an ML model of a dielectric-dependent hybrid + spin-orbit coupling gives the junction between La$_x$Y$_{1-x}$ScO$_3$ (x = 0.5) and BaSnO$_3$, strained to NaTa$_{0.25}$Nb$_{0.75}$O$_3$ (001) (remark: this method failed a lab check) a hole barrier from the first layer into the second of 0.78 eV.

ML-r2SCANh predicts that LiPbP$_3$O$_9$ (space group P$\bar{1}$, no. 2) has an electronic permittivity of 2.82.